Predictions of a model fitted to DFT for materials that may not exist.

PtMn2Ge [Cmcm] / ML-r2SCAN meta-GGA / hydrostatic bulk modulus 118 GPa
AlRuBa4 [Cmmm] / ML-r2SCAN meta-GGA / hydrostatic bulk modulus 13 GPa
CuZn2GaPo4 [I-42m] / ML-r2SCAN+rVV10 / hydrostatic bulk modulus 46 GPa
SnCuCa [Imm2] / ML-r2SCAN meta-GGA / hydrostatic bulk modulus 60 GPa